Rough figures, taken from calculations and perturbed at random

A-La2O3, hafnium atom occupying a lanthanum lattice site paired with a vacant lanthanum site by approximate hybrid DFT (HSE06) (remark: the host may rearrange around v_La(0)) → association energy (Fermi level at the host's own trapped hole's level, positive if bound) 0.47 eV